amorphous Zn0.54Ge0.35Ga0.11O1.405 / ML-r²SCAN+rVV10 (remark: a learned potential made the glass) / ΔEf: -1.70 eV atom⁻¹
MnBiO2F (Cc) / ML-DFT-HSE06 / estimated electronic band gap: 2.87 eV
amorphous Ge39Mg22S39 / ML-r²SCAN+rVV10 (remark: a learned potential made the glass) / modulus of elasticity: 57 GPa
KAlH4P4O14 (Cmc21) / ML-r²SCAN+rVV10 / estimated electronic band gap: 6.36 eV